Estimated by a model fitted to DFT

Crystal; Symmetry; Case; Theory; Migration barrier [eV]
GaN; P63mc; Nb migration by the interstitial mechanism, wurtzite, charge +1; surrogate r2SCAN; 1.71